Surrogate-model predictions

the tetragonal Mo₃B₂(100)/orthorhombic SrSn(010) interface was studied in estimated r2SCAN+rVV10, where its work of separation per unit area equals 1.8 J m⁻².

the AuCu3-type TmIn₃(100)/orthorhombic TiGe₂(111) interface was studied in estimated r2SCAN+rVV10, where its work of separation per unit area equals 1.9 J m⁻².

Pm-3m Ti3AlN(100) on Fm-3m SrF2(111) was studied in estimated r2SCAN+rVV10 (remark: this method failed a lab check: work of separation), where its work of separation per unit area equals 0.6 J m⁻².

the cubic RuAl(100)/fcc Pd(100) interface was studied in estimated r2SCAN+rVV10, where its work of separation per unit area equals 4.5 J m⁻².